Properties predicted by machine learning for known or invented materials (not calculations):

We ran ML-r2SCAN+rVV10 with HSE06 band edges on Pn-3m SiC2N4(100) on I-42m Ag2ZnSnS4(001) and found that its VBO (SiC2N4 relative to Ag2ZnSnS4) is -1.7 eV.